Surrogate-model predictions for possibly hypothetical materials:

Compound	Method	Predicted band gap E_g of In₀.₁₈₇₅Ga₀.₈₁₂₅Sb [eV]
interface of In₀.₁₈₇₅Ga₀.₈₁₂₅Sb with In₀.₈₁₂₅Al₀.₁₈₇₅As₀.₈₇₅P₀.₁₂₅, (001) orientation, at the in-plane lattice constant of AlSb	ML-HSE06 with spin–orbit coupling	0.37